# Properties predicted by machine learning for real and hypothetical materials (not calculations)

[ML-r2SCAN] Cu₅AlSi in #123: resistivity–mean free path product along the best axis = 8.0 ×10⁻¹⁶ Ω m²
[ML-r2SCAN] Mg₂Al₃Ga₃Ir₄Pt in #189: resistivity–mean free path product along the best axis = 13.0 ×10⁻¹⁶ Ω m²
[ML-r2SCAN] Ti₂CoNiRh₂Al₂ in #115: resistivity–mean free path product along the best axis = 13.9 ×10⁻¹⁶ Ω m²
[ML-r2SCAN+rVV10] BaSc₄S₅ in #87: resistivity–mean free path product along the best axis = 12.2 ×10⁻¹⁶ Ω m²